At the ML-DFT-r2SCAN level, MoIrPt2 in I4/mmm shows a formation energy per atom including spin-orbit coupling of -0.23 eV per atom.
According to ML-DFT-r2SCAN, AgPtIn6 in P6122 has a formation energy per atom including spin-orbit coupling of -0.20 eV per atom.
At the ML-DFT-r2SCAN level, Ta2VAuN in P4/mmm shows a formation energy per atom including spin-orbit coupling of -0.65 eV per atom.
At the ML-DFT-r2SCAN level, Sc5Pt2Bi in Fmmm shows a formation energy per atom including spin-orbit coupling of -0.91 eV per atom.
At the ML-r2SCAN+U level, NaSBi2F11 in P-1 shows a formation energy per atom including spin-orbit coupling of -2.40 eV per atom.
According to ML-DFT-r2SCAN, KRbBi2N2Cl6O6 in Pm has a formation energy per atom including spin-orbit coupling of -1.08 eV per atom.
At the ML-r2SCAN+rVV10 level, LiRa2BiSe in P63/mmc shows a formation energy per atom including spin-orbit coupling of -1.46 eV per atom.
At the ML-DFT-r2SCAN level, Sc4Cd3In6GaFe in P1 shows a formation energy per atom including spin-orbit coupling of -0.30 eV per atom.